Approximate values from a learned model for possibly hypothetical materials (not first-principles results):

Calculations on the AlY–a-SiO₂ interface with ML-r2SCAN meta-GGA (remark: a learned potential made the glass; this method failed a lab check) yield an effective workfunction Φ_eff of 3.28 eV.
With ML-r²SCAN with HSE06 band edges, we obtain for LaGe on top of AlGaN₂ (101̄0) (remark: this method failed a lab check) a Schottky barrier height for electrons of 1.78 eV.
Calculations on the (221) surface of In3C2 (space group Pm-3m) with ML-r2SCAN meta-GGA yield a surface formation energy of 0.32 J/m².
With ML-r²SCAN+rVV10 with HSE06 band edges, we obtain for an I4/mmm Sr₄P₂O (101)/I4₁/amd ScVO₄ (110) heterostructure a valence band step from ScVO₄ to Sr₄P₂O of 3.49 eV.
Calculations on 1L WS₂ covered by a-Nb₀.₉Ga₀.₁N₂.₄ with ML-r²SCAN with hybrid band edges (remark: a learned potential made the glass; this method failed a lab check) yield a conduction band offset (Nb₀.₉Ga₀.₁N₂.₄ relative to WS₂) of -0.10 eV.
Calculations on Ti₂CN (space group No. 6) with ML-PBEsol + spin-orbit coupling yield an electron-phonon resistivity at 300 K of 14.4 uOhm cm.
Calculations on a RuAl (110)/ilmenite-structured ZnTiO₃ (101̄4) stack with ML-r²SCAN+rVV10 with HSE06 band edges yield a Schottky barrier height for electrons of 1.38 eV.
With ML-r2SCAN meta-GGA, we obtain for SrO–SiO₂ glass (67 mol% SrO, 33 mol% SiO₂) (remark: a learned potential made the glass) a predicted electronic band gap taking tail states into account of 3.78 eV.